Estimated by a model fitted to DFT

According to ML-predicted HSE06, interstitial Cr next to interstitial O in monoclinic HfO2 (P21/c) (remark: shallow levels aren't counted) has a (−1/−2) double acceptor level above the valence band of 4.33 eV.